{"formula": "MgRh₂Se₄", "sg": "#82", "xc": "ML-r2SCAN+rVV10", "energy separation between the two highest valence bands [eV]": 0.02}
{"formula": "Aurivillius-phase Bi₂NbO₅F", "sg": "#29", "xc": "ML-r2SCAN meta-GGA", "energy separation between the two highest valence bands [eV]": 0.01}
{"formula": "NF₃", "sg": "#161", "xc": "ML-r2SCAN meta-GGA", "energy separation between the two highest valence bands [eV]": 0.00}
{"formula": "PuB3I2Cl15", "sg": "Ibam", "xc": "ML-r2SCAN+rVV10", "energy separation between the two highest valence bands [eV]": 0.01}
{"formula": "Ge₁₄H₁₃NO₇", "sg": "#4", "xc": "ML-r2SCAN+rVV10", "energy separation between the two highest valence bands [eV]": 0.01}
{"formula": "Bi₃ZnInS₇", "sg": "#173", "xc": "ML-r2SCAN meta-GGA", "energy separation between the two highest valence bands [eV]": 0.01}
{"formula": "HgIn₂O₄", "sg": "#63", "xc": "ML-r2SCAN meta-GGA", "energy separation between the two highest valence bands [eV]": 0.00}
{"formula": "V₃Mo₂WO₁₅F₃", "sg": "#14", "xc": "ML-r2SCAN+rVV10", "energy separation between the two highest valence bands [eV]": 0.00}
{"formula": "PdSeS", "sg": "#19", "xc": "ML-r2SCAN+rVV10", "energy separation between the two highest valence bands [eV]": 0.84}
{"formula": "Sn3Sb4", "sg": "P-43m", "xc": "ML-r2SCAN+rVV10", "energy separation between the two highest valence bands [eV]": 0.00}
{"formula": "AgSbF₆", "sg": "#225", "xc": "ML-r2SCAN meta-GGA", "energy separation between the two highest valence bands [eV]": 0.01}
{"formula": "Ba₃GeAt₂", "sg": "#70", "xc": "ML-r2SCAN+rVV10", "energy separation between the two highest valence bands [eV]": 0.00}
{"formula": "KLaTe4", "sg": "P4/nbm", "xc": "ML-r2SCAN+rVV10", "energy separation between the two highest valence bands [eV]": 0.59}
{"formula": "GeSi₄C₅", "sg": "#186", "xc": "ML-r2SCAN+rVV10", "energy separation between the two highest valence bands [eV]": 0.00}
{"formula": "La₃GdRh₄O₁₆", "sg": "#13", "xc": "ML-r2SCAN meta-GGA", "energy separation between the two highest valence bands [eV]": 0.00}
{"formula": "Sn₂TeCl₂", "sg": "#166", "xc": "ML-r2SCAN+rVV10", "energy separation between the two highest valence bands [eV]": 1.19}
{"formula": "ScGeS₃", "sg": "#162", "xc": "ML-r2SCAN+rVV10", "energy separation between the two highest valence bands [eV]": 0.46}
{"formula": "Sr₃As₂", "sg": "#164", "xc": "ML-r2SCAN+rVV10", "energy separation between the two highest valence bands [eV]": 0.98}
{"formula": "Al6Cr3Bi2O22", "sg": "Cc", "xc": "ML-r2SCAN meta-GGA", "energy separation between the two highest valence bands [eV]": 0.01}
{"formula": "RaZr₁₅O₃₁", "sg": "#1", "xc": "ML-r2SCAN meta-GGA", "energy separation between the two highest valence bands [eV]": 0.02}
{"formula": "K₃GaAc₂S₆", "sg": "#12", "xc": "ML-r2SCAN+rVV10", "energy separation between the two highest valence bands [eV]": 0.01}
{"formula": "KNaLiBr₃", "sg": "#11", "xc": "ML-r2SCAN+rVV10", "energy separation between the two highest valence bands [eV]": 0.00}
{"formula": "AgSbS₃", "sg": "#148", "xc": "ML-r2SCAN+rVV10", "energy separation between the two highest valence bands [eV]": 0.01}
{"formula": "Mg₃VS₄", "sg": "#187", "xc": "ML-r2SCAN+rVV10", "energy separation between the two highest valence bands [eV]": 0.01}